Estimates from a network trained on simulations (not calculations):

With ML-r2SCAN, from the Fermi surface, we obtain for monoclinic Cl4NbO2W in Cm a mean intraband plasma frequency of 1.72 eV.
With ML-PBEsol, we obtain for the (0001) surface of rhombohedral BSeTi2 in R-3m an E_vac − E_F of 5.04 eV.
Calculations on Sc7AlSi6N2 in Cmcm with ML-r2SCAN yield a ρ(300 K) of 53 μΩ·cm.
Calculations on a β-AlIn0.25Ga0.75O3/β-Al1.25In0.5Ga0.25O3 heterostructure on a (−201) β-Al0.75Ga1.25O3 substrate with an ML model of a dielectric-dependent hybrid + spin-orbit coupling (remark: this method failed a lab check) yield an E_v(β-AlIn0.25Ga0.75O3) - E_v(β-Al1.25In0.5Ga0.25O3) of -0.18 eV.
Calculations on tetragonal V3Cr2Ga intermetallic in P4/mmm with ML-r2SCAN yield a plasma energy ħω_p of 2.66 eV.
Calculations on CoPt4Cu3 in R-3m with ML-r2SCAN yield a shear modulus G of 79 GPa.
With ML-r2SCAN+U, we obtain for the (001) surface of monoclinic cerium manganese scandium oxide (CeMnSc2O6) in P21/c (from the bulk band edges) an IP of 4.32 eV.
With ML-r2SCAN, we obtain for triclinic barium strontium arsenide (BaSr2As2) in P-1 a r2SCAN high-frequency relative permittivity of 6.88.
Calculations on KNaAgPS4 in I-4 with ML-QSGW yield an estimated band gap of 4.48 eV.
Calculations on an In0.5Ga0.5P/In0.625Ga0.375P heterostructure on a (001) InP substrate with ML-HSE06 + spin-orbit coupling (remark: this method failed a lab check) yield an E_v(In0.5Ga0.5P) - E_v(In0.625Ga0.375P) of 0.04 eV.
With ML-r2SCAN, we obtain for rhombohedral NiWO4 (nickel tungstate) in R-3m (300 K) a phonon thermal conductivity of the isotopically pure crystal of 8.4 W/m·K.
With an ML model of a dielectric-dependent hybrid + spin-orbit coupling, we obtain for a β-Al1.5In0.25Ga0.25O3/β-Al0.25In0.25Ga1.5O3 heterostructure on a (001) β-Ga2O3 substrate (remark: this method failed a lab check) an E_v(β-Al1.5In0.25Ga0.25O3) - E_v(β-Al0.25In0.25Ga1.5O3) of -0.30 eV.
With ML-r2SCAN+D3, we obtain for GeSiAsTe glass (atomic ratio Ge:Si:As:Te = 10:26:5:59) (remark: a learned potential made the glass) an estimated E_g (without band tails) of 1.22 eV.
With ML-r2SCAN, we obtain for Ba5ZrO4(BO3)2 in Pnma a shear modulus G of 37.5 GPa.
With ML-r2SCAN, we obtain for the (001) surface of orthorhombic silver cadmium vanadium oxide (AgCdVO4) in Cmcm an IP of 6.12 eV.
Calculations on Ca2Pd2Bi in Amm2 with ML-r2SCAN yield an estimated band gap of 0.00 eV.
With ML-r2SCAN, we obtain for the (11-20) surface of rhombohedral tungsten yttrium oxide (WY6O12) in R-3 an IP of 4.48 eV.
Calculations on one hafnium and one nitrogen atom with their lattice sites swapped in rhombohedral cadmium hafnium nitride (CdHfN2) in R-3m (charge: 0) with ML-r2SCAN yield a close anti-site pair energy of 11.14 eV.
With ML-r2SCAN, we obtain for one aluminum and one nickel atom with their lattice sites swapped in hexagonal Hf2Ti2Al3Ni5 intermetallic in P-6m2 (charge: 0) a close anti-site pair energy of 0.97 eV.
With ML-r2SCAN+rVV10, we obtain for Ba(110) on TiO2(101) (anatase structure) (remark: this method failed a lab check) a work of separation W_sep of 1.72 J m⁻².
Calculations on orthorhombic ytterbium rhodium germanide (YbRhGe) in Pnma with ML-r2SCAN yield an incompressibility of 112 GPa.
Calculations on orthorhombic Ag3F11GeH4 in Aea2 with ML-r2SCAN yield an average electron effective mass of 0.59 m0.
With ML-BEEF-vdW, on RPBE's structures, we obtain for the (010) surface of monoclinic InNbO4 (indium niobate) in C2/m a ΔE_ads of H* (DFT, BEEF-vdW) of 0.20 eV.
With ML-r2SCAN+rVV10, we obtain for Tl5ErSe4 in P63/mmc an average electron effective mass of 0.34 m0.